Estimated by a model fitted to DFT

4H-SiC (P63mc), Cl on C's site next to N on C's site by surrogate HSE06 => binding energy (neutral pair from neutral constituents, positive if bound) 1.12 eV
cubic AsGa, substitutional W impurity at the Ga site complexed with a substitutional Sr impurity at the Ga site ($\mathrm{W_{Ga}}$–$\mathrm{Sr_{Ga}}$) by ML-estimated HSE06 => binding energy (($\mathrm{Sr_{Ga}}$-$\mathrm{W_{Ga}}$)$^{2+}$ from $\mathrm{Sr_{Ga}}^{-}$ + $\mathrm{W_{Ga}}^{3+}$, positive if bound) 0.89 eV